| formula | method | remark | E_c − E_F at the interface [eV] |
|---|---|---|---|
| HfSiS/1L MoSSe (Se side down) contact | ML-r²SCAN+rVV10 with HSE06 band edges | this method failed a lab check | 1.17 |
| Pb(111)/1L ZrNCl contact | ML-r²SCAN+rVV10 with HSE06 band edges | this method failed a lab check | 0.14 |
| Ti₃C₂Cl₂/1L α-In₂Se₃ (octahedral In down) contact | ML-r²SCAN+rVV10 with HSE06 band edges | this method failed a lab check | -0.19 |
| MoSi₂(110)/1L HfS₂ contact | ML-r²SCAN+rVV10 with HSE06 band edges | this method failed a lab check | 0.27 |